Predictions of a model fitted to DFT for possibly hypothetical materials.

Within ML-r2SCAN with HSE06 band edges, Te on P's site in HgP2 (P43212) (in the growth that favours it most) (remark: further charges may be stable) is found to have a formation energy with Fermi level in mid gap of 1.08 eV.
The (302) surface plane of GaSi (Pnma, no. 62) was studied in ML-DFT (r2SCAN), where its work function equals 4.52 eV.
Y8O10(O2)F2 (Cm, no. 8) was studied in ML-HSEsol, where its predicted band gap equals 5.48 eV.
Within ML-r2SCAN+rVV10, 1L PtTe2 in contact with Pb(100) is found to have a unrelaxed work of separation of 0.49 J/m².